To the reader: each result here is what a machine-learned model estimates the named functional would give, not a calculation or measurement. Some random noise has been added.

Modelling a single Mn interstitial at the buried interface of Rh2Ge-covered SiGe(001) (remark: an idealized interface) with estimated r2SCAN meta-GGA, one finds that the bulk-to-interface transfer energy (dopant energy at the best interface site minus that in the semiconductor) is about -2.24 eV.
For the segregation energy (dopant energy at the best interface site minus that inside the semiconductor) for S at a site normally held by Si at the interface between Ta2AlC (MAX phase) and Si(111) (remark: an idealized interface), the estimated r2SCAN meta-GGA value is about -2.2 eV.
Estimated r2SCAN meta-GGA predicts the segregation energy (best interface site versus semiconductor bulk, negative values favour pile-up) for substitutional Sn at the buried interface of Yb-covered Si(001) (remark: an idealized interface) to be -1.03 eV.
Next is Se at a site normally held by Si sitting between the Sc2O3 film and the Si3Ge(001) surface (remark: an idealized interface; a learned potential made the glass), where estimated r2SCAN meta-GGA puts the segregation energy (dopant energy at the best interface site minus that inside the semiconductor) at -2.0 eV.
With exchange and correlation described by estimated r2SCAN meta-GGA, the dopant segregation energy (best interface site relative to the semiconductor interior, negative if the interface is preferred) for the B_i defect located at the Si(111)/PdGa boundary (remark: an idealized interface) is -3.0 eV.
Result for an interstitial Zr atom in the interfacial region of Ta2B/Si(110) (remark: an idealized interface), estimated r2SCAN meta-GGA level, interfacial segregation energy (energy at the preferred interface site, taking the semiconductor interior as zero): -1.9 eV.
